Estimated by a model fitted to DFT

| Crystal | Theory | Remark | Work of separation per unit area [J/m²] |
|---|---|---|---|
| Nb2C(100)/TbAs(100) junction | ML-r2SCAN+rVV10 | - | 2.3 |
| LaRh(111)/HfGe2(010) junction | ML-r2SCAN+rVV10 | - | 2.6 |
| Nb3Ge(110)/Nb3Pt(110) junction | ML-r2SCAN+rVV10 | - | 5.3 |
| Im-3m Cs(110) on Fm-3m PbSe(100) | ML-r2SCAN+rVV10 | this method failed a lab check: work of separation | 0.5 |